Calculated results with some random noise added

{"compound": "3C-SiC", "space_group": "F-43m", "system": "nearest-neighbor pair of a H_i interstitial and N at a C site", "method": "approximate HSE06", "energy lowering upon pairing, N_C(+1) + H_i(+1) → N_C–H_i(+2) [eV]": -0.77}
{"compound": "BN", "system": "Sb(i) with charge +1, hexagonal, unpaired electrons: 2", "method": "approximate r2SCAN", "migration barrier (within the (0 0 1) plane) [eV]": 0.24}
{"compound": "sapphire (Al2O3)", "system": "nearest-neighbor pair of nitrogen at an oxygen site and substitutional fluorine on the oxygen sublattice", "method": "approximate HSE06", "binding energy (positive if they attract) (F_O(+1) + N_O(+2) → F_O–N_O(+3)) [eV]": -0.29}
{"compound": "β-Ga2O3", "system": "Si(i)^+4", "method": "approximate r2SCAN", "remark": "In r2SCAN a form with the displaced host atom further from the guest, or the host further rearranged, lies up to 0.2 eV below the lowest compact form", "migration barrier (along [0 0 1]) [eV]": 1.21}
{"compound": "α-quartz SiO2", "system": "substitutional N on the O site directly beside Al at a site normally held by Si", "method": "approximate HSE06", "remark": "the host may rearrange around Al_Si–N_O(+2)", "energy gain upon Al_Si(+1) + N_O(+1) → Al_Si–N_O(+2) [eV]": 2.14}
{"compound": "monoclinic HfO2", "space_group": "P21/c", "system": "extra O atom between lattice sites with Sn occupying one Hf site as its nearest neighbour", "method": "approximate HSE06", "binding energy in the neutral charge state [eV]": 0.41}
{"compound": "GeO2", "space_group": "P42/mnm", "system": "diffusing He interstitials in the 0 charge state, rutile", "method": "approximate HSE06", "long-range migration barrier (along [0 0 1]) [eV]": 0.53}
{"compound": "SrTiO3", "space_group": "I4/mcm", "system": "vacancy-mediated F diffusion, tetragonal, on O's site, paired with a vacancy of O, charge +3", "method": "approximate HSE06", "remark": "The guest and the vacancy have formal charges of one sign, so they may repel, and be kept together only by the definition", "migration energy (in all three dimensions) [eV]": 0.98}
{"compound": "wurtzite ZnO", "space_group": "P63mc", "system": "Ga-on-Zn substitution adjacent to the Li_Zn substitutional defect", "method": "approximate HSE06", "remark": "Li_Zn probably holds its hole too weakly here", "charge-conserving binding energy for Ga_Zn(+1) + Li_Zn(-1) → Ga_Zn–Li_Zn(0) [eV]": 0.85}
{"compound": "zinc-blende GaAs", "system": "single Te atom replacing As and a single S atom replacing As side by side", "method": "approximate HSE06", "remark": "the host may rearrange around S_As–Te_As(0)", "Fermi-level-dependent binding energy at the conduction band's bottom [eV]": 0.13}
{"compound": "bixbyite In2O3", "space_group": "Ia-3", "system": "Mg substituting for In with substitutional Al on the In site as its nearest neighbour", "method": "approximate HSE06", "complex binding energy, Al_In(0) + Mg_In(0) → Al_In–Mg_In(0) [eV]": -0.14}